ML-HSE06 + SOC predicts that GaAs$_{0.125}$Sb$_{0.875}$/In$_{0.1875}$Al$_{0.25}$Ga$_{0.5625}$As$_{0.9375}$Sb$_{0.0625}$, coherently strained to (001)-oriented GaAs (remark: this method failed a lab check) has a conduction band offset ΔE$_{c}$ (positive if lower in GaAs$_{0.125}$Sb$_{0.875}$) of -0.14 eV. ML-HSE06 + SOC predicts that GaAs/In$_{0.75}$Ga$_{0.25}$P$_{0.75}$Sb$_{0.25}$, coherently strained to (001)-oriented GaAs$_{0.375}$P$_{0.625}$ (remark: this method failed a lab check) has a conduction band offset ΔE$_{c}$ (positive if lower in GaAs) of -0.35 eV.